1. Co$_{2}$CN$_{3}$ in P$\bar{3}$m1, #164: ML-DFT (r2SCAN) estimated band gap 0.00 eV
2. Mo3Ta on amorphous ZrO2 with 4.5 O/nm² between them: ML-DFT (r2SCAN) (remark: a learned potential made the glass; this method failed a lab check) effective work function (EWF) 4.11 eV
3. TiAlSe$_{3}$ in Pnma, #62: ML-r2SCAN+rVV10 formation energy per atom -1.14 eV/atom
4. CrZrTaO6 in P-31c: ML-r2SCAN+U effective mass of electrons 1.58 m₀
5. AgLiMoO$_{4}$·H$_{2}$O in Pbca, #61: ML-DFT (r2SCAN) effective mass of electrons 6.0 m₀
6. a-SnO$_{2}$-Bi$_{2}$O$_{3}$-Al$_{2}$O$_{3}$ (molar ratio 71:18.7:10.3): ML-DFT (r2SCAN) (remark: a learned potential made the glass) ε(0) 16.9
7. Ti2In2Ga2C5 in R-3m, (0001) surface: ML-DFT (r2SCAN) work function 3.91 eV
8. RuS$_{2}$(100) covered by CaZn$_{2}$P$_{2}$(0001): ML-r2SCAN+rVV10 with HSE06 band edges valence band offset (CaZn$_{2}$P$_{2}$ relative to RuS$_{2}$) 1.03 eV
9. Mg2AuTaO6 in P21/m, Cl on O's site: ML-hybrid DFT (HSE06) (remark: further charges may be stable) (0/−) level relative to the valence band maximum 2.76 eV
10. TaZn2SiPt3Rh3 in Pmmn: ML-DFT (r2SCAN) plasma frequency 3.47 eV
11. B$_{2}$O$_{3}$(01$\bar{1}$1) (trigonal boria type) covered by In(101): ML-r2SCAN+rVV10 with HSE06 band edges E$_{c}$ − E$_{F}$ at the interface 2.67 eV
12. Zn$_{0.1875}$Cd$_{0.8125}$Se/In$_{0.5}$Al$_{0.5}$As$_{0.875}$Sb$_{0.125}$ interface, pseudomorphic on GaAs(110): ML-HSE06 with spin–orbit coupling (remark: this method failed a lab check) conduction band offset (In$_{0.5}$Al$_{0.5}$As$_{0.875}$Sb$_{0.125}$ relative to Zn$_{0.1875}$Cd$_{0.8125}$Se) 0.50 eV
13. stack with a mixed oxide of germanium (75%) and gallium (25%) between amorphous SiO$_{2}$ and amorphous HfO$_{2}$: ML-DFT (r2SCAN) (remark: a learned potential made the glass; this method failed a lab check; the HfO2 is largely crystalline) gate threshold voltage shift -0.006 V
14. Ta3Sn on Ga2AsSb(001): ML-r2SCAN with HSE06 band edges (remark: this method failed a lab check) E$_{c}$ − E$_{F}$ at the interface 0.18 eV
15. Al3Zr on amorphous HfO2 with 2 O/nm² between them: ML-DFT (r2SCAN) (remark: a learned potential made the glass) unrelaxed interfacial separation energy per unit area 2.60 J/m^2
16. Ir$_{3}$TiSr$_{5}$BaSbO$_{18}$ in R3, #146: ML-hybrid DFT (HSE06) estimated band gap 0.94 eV